compound, space group, case, method, ionization energy [eV]
Na3TiF6, P21/c, "(010) surface, from the bulk band edges", ML-r2SCAN+U, 4.73